# Properties predicted by machine learning for materials that may not exist (not calculations)

We ran ML-r²SCAN+rVV10 with HSE06 band edges on Zr(0001) deposited on AlF3(10−10) and found that its electron barrier is 3.1 eV. When Sc(0001) deposited on BaO(001) is calculated with ML-r²SCAN+rVV10 with HSE06 band edges, the electron barrier is -0.1 eV. When Mg(0001) deposited on MgTiO3(0001) is calculated with ML-r²SCAN+rVV10 with HSE06 band edges, the electron barrier is 0.6 eV. When Pt(111) deposited on Cu2O(111) is calculated with ML-r²SCAN+rVV10 with HSE06 band edges, the electron barrier is 1.2 eV. When Ir(111) deposited on Sc2Si2O7(111) is calculated with ML-r²SCAN+rVV10 with HSE06 band edges, the electron barrier is 2.7 eV. We ran ML-r²SCAN+rVV10 with HSE06 band edges on Pb(111) deposited on B2O3(01−11) and found that its electron barrier is 2.6 eV. When Au(111) deposited on MoO3(100) is calculated with ML-r²SCAN+rVV10 with HSE06 band edges, the electron barrier is 0.4 eV. We ran ML-r²SCAN+rVV10 with HSE06 band edges on Al(111) deposited on ZrSiO4(100) and found that its electron barrier is 1.4 eV. We ran ML-r²SCAN+rVV10 with HSE06 band edges on Ru(0001) on Ga2O3(0001) (corundum structure) and found that its electron barrier is 1.8 eV. We ran ML-r²SCAN+rVV10 with HSE06 band edges on Mo(110) on YAlO3(010) (orthorhombic perovskite structure) and found that its electron barrier is 3.5 eV. When Pb(001) deposited on LaAlO3(11−20) is calculated with ML-r²SCAN+rVV10 with HSE06 band edges, the electron barrier is 1.5 eV. We ran ML-r²SCAN+rVV10 with HSE06 band edges on NiAl(110) deposited on LaInO3(010) and found that its electron barrier is 1.5 eV. We ran ML-r²SCAN+rVV10 with HSE06 band edges on Ce(001) on Si-ended La2SiO5(010) (X1 oxyorthosilicate structure) and found that its electron barrier is 1.3 eV. We ran ML-r²SCAN+rVV10 with HSE06 band edges on Pd(111) deposited on YOF(0001) and found that its electron barrier is 3.8 eV. We ran ML-r²SCAN+rVV10 with HSE06 band edges on Sc(0001) on GaN(10−10) (wurtzite structure) and found that its electron barrier is 0.8 eV. We ran ML-r²SCAN+rVV10 with HSE06 band edges on Pt(111) deposited on LiNbO3(11−20) and found that its electron barrier is 1.5 eV. We ran ML-r²SCAN+rVV10 with HSE06 band edges on Sb(0001) deposited on ZrSiO4(101) and found that its electron barrier is 3.8 eV. When Ir(111) deposited on SrMoO4(112) is calculated with ML-r²SCAN+rVV10 with HSE06 band edges, the electron barrier is 1.6 eV. When Mo(110) deposited on KCl(001) is calculated with ML-r²SCAN+rVV10 with HSE06 band edges, the electron barrier is 2.0 eV. When Ru(0001) deposited on LaAlO3(11−20) is calculated with ML-r²SCAN+rVV10 with HSE06 band edges, the electron barrier is 1.8 eV. We ran ML-r²SCAN+rVV10 with HSE06 band edges on Bi(0001) deposited on La2SiO5(−101) and found that its electron barrier is 3.3 eV. When Ru(0001) on Li2SiO3(100) (lithium metasilicate structure) is calculated with ML-r²SCAN+rVV10 with HSE06 band edges, the electron barrier is 3.3 eV. When Pt3Sn(111) deposited on YAlO3(001) is calculated with ML-r²SCAN+rVV10 with HSE06 band edges, the electron barrier is 4.1 eV. We ran ML-r²SCAN+rVV10 with HSE06 band edges on Cu3Au(111) deposited on PbWO4(001) and found that its electron barrier is 1.4 eV.